Machine-learning estimates, not calculations

The scandium–vacancy complex (Sc_Ti–V_O) in anatase titanium dioxide (I4_1/amd) was studied in surrogate HSE06, where its E_bind for Sc_Ti⁻ + V_O²⁺ ⇌ (Sc_Ti-V_O)⁺ (energy cost of separating the pair) equals 0.1 eV.

Within ML-predicted HSE06, the tantalum–hydrogen complex (Ta_Sn–H_i) in α-tin monoxide (P4/nmm) is found to have an E_bind for neutral pair from neutral constituents (energy cost of separating the pair) of -0.14 eV.